C14H20GaN2O10 (P-1) by ML-r²SCAN+rVV10 -> Poisson's coefficient ν 0.314
tetragonal Ge₃IrSr (I4mm, no. 107) by ML-r²SCAN -> 400–700 nm absorption cross section per volume of a sphere in water in the small-particle limit 18.8 μm²/μm³
orthorhombic Cl₃K (Pmna, no. 53) by ML-r²SCAN -> bandgap (r2SCAN, SOC not included) 2.91 eV
YNi on Si(001), with segregated Ge by ML-r²SCAN with HSE06 band edges (remark: this method failed a lab check) -> hole Schottky barrier 0.86 eV